Machine-learning estimates for possibly hypothetical materials (not calculations)

With ML-r²SCAN, we obtain for the AsO5Pa (130) surface [No. 15] an IP of 7.59 eV.